| crystal | symmetry | case | method | remark | result |
|---|---|---|---|---|---|
| ordered Cd$_{0.6}$Zn$_{0.4}$Se$_{0.8}$S$_{0.2}$ | Imm2, No. 44 | Se on the Cd site, at the chemical potential limit most favorable to the defect | ML-r²SCAN+rVV10 with HSE06 band edges | further charges may be stable | defect formation energy with E$_{F}$ halfway between the VBM and CBM 1.50 eV |
| antimony telluride | R$\bar{3}$m, No. 166 | substitutional Ti impurity at the Sb site | an ML model of the study of a defect (r²SCAN+rVV10, against HSE06's band edges) | further charges may be stable | defect formation energy E$_{f}$ (E$_{F}$ at midgap, most favorable chemical potentials) 0.17 eV |